# Surrogate-model predictions for known or invented materials

Ni₂TiSc₉Zr₂N₇ (No. 12) by ML-r2SCAN meta-GGA => highest plasma frequency 3.09 eV
Ru₅Au₂W (No. 42) by ML-r2SCAN meta-GGA => highest plasma frequency 5.16 eV
Rh₅La₂B₄ (No. 69) by ML-r2SCAN meta-GGA => highest plasma frequency 3.51 eV
Ir₁₂In₄₃La₂Ba₆ (No. 51) by ML-r2SCAN meta-GGA => highest plasma frequency 3.56 eV